ML-r²SCAN + spin-orbit coupling predicts that K₂AuCl₅ (P4/mmm) has a conduction spin splitting coefficient α of 0.0000 eV Å.

ML-r²SCAN + spin-orbit coupling predicts that Cs2HfSe3 (Cmcm) has a conduction spin splitting coefficient α of 0.0000 eV Å.